Machine-learning estimates, not calculations

estimated HSE06 gives a defect pair of a Mn interstitial and a Cr interstitial (Mn_i–Cr_i) in baddeleyite (ZrO2) a binding energy (energy cost of separating the pair) for neutral pair from neutral constituents of 0.62 eV. estimated HSE06 predicts that O on La's site next to interstitial Li in hexagonal La2O3 (P-3m1) has a binding energy (energy cost of separating the pair) for neutral pair from neutral constituents of 3.44 eV. surrogate HSE06 gives a defect pair of the Si vacancy and a N-for-O substitution (V_Si–N_O) in α-quartz SiO2 a binding energy (energy cost of separating the pair) for N_O (q = -1) + V_Si (q = -4) → (N_O-V_Si) (q = -5) of -2.43 eV. surrogate HSE06 predicts that a defect pair of the Ga vacancy and a Mg-for-Ga substitution (V_Ga–Mg_Ga) in GaN has a binding energy (energy cost of separating the pair) for Mg_Ga (q = -1) + V_Ga (q = -2) → (Mg_Ga-V_Ga) (q = -3) of -0.62 eV. surrogate HSE06 predicts that Nb on Hf's site next to interstitial Cu in HfSiO4 (I41/amd) has a binding energy (energy cost of separating the pair) for Nb_Hf (q = +1) + Cu_i (q = +1) → (Nb_Hf-Cu_i) (q = +2) of -0.03 eV. ML-HSE06 gives a defect pair of a H interstitial and a Ga-for-Ge substitution (H_i–Ga_Ge) in α-quartz GeO2 a binding energy (energy cost of separating the pair) for Ga_Ge (q = 0) + H_i (q = +1) → (Ga_Ge-H_i) (q = +1) of 0.52 eV. ML-predicted HSE06 gives a defect pair of the As vacancy and a Nb-for-Ga substitution (V_As–Nb_Ga) in GaAs a binding energy (energy cost of separating the pair) for Nb_Ga (q = 0) + V_As (q = -1) → (Nb_Ga-V_As) (q = -1) of 1.05 eV. estimated HSE06 predicts that a defect pair of substitutional Te and substitutional As (Te_Ge–As_Ge) in Ge has a binding energy (energy cost of separating the pair) for As_Ge (q = +1) + Te_Ge (q = +2) → (As_Ge-Te_Ge) (q = +3) of -0.86 eV. estimated HSE06 predicts that In on Ga's site next to interstitial C in zinc-blende GaP (F-43m) has a binding energy (energy cost of separating the pair) for In_Ga (q = 0) + C_i (q = 0) → (In_Ga-C_i) (q = 0) of 0.18 eV. surrogate HSE06 gives a defect pair of an Y-for-Zr substitution and a Mn-for-Hf substitution (Y_Zr–Mn_Hf) in ordered Hf0.5Zr0.5O2 (Pc) (ordered mixed crystal) a binding energy (energy cost of separating the pair) for Mn_Hf (q = -3) + Y_Zr (q = -1) → (Mn_Hf-Y_Zr) (q = -4) of -0.34 eV. surrogate HSE06 predicts that a defect pair of the O vacancy and an As-for-O substitution (V_O–As_O) in ZnO has a binding energy (energy cost of separating the pair) for As_O (q = +1) + V_O (q = +2) → (As_O-V_O) (q = +3) of -0.21 eV. ML-predicted HSE06 predicts that a defect pair of a S-for-O substitution and a Mg-for-Y substitution (S_O–Mg_Y) in C-type Y2O3 has a binding energy (energy cost of separating the pair) for Mg_Y (q = -1) + S_O (q = +2) → (Mg_Y-S_O) (q = +1) of 1.71 eV.